Machine-learning estimates, not calculations

hexagonal Ti<sub>2</sub>InN(0001) on top of cubic NaCl(100) by ML-r2SCAN+rVV10 (remark: this method failed a lab check: work of separation) => ideal work of separation 0.5 J m-2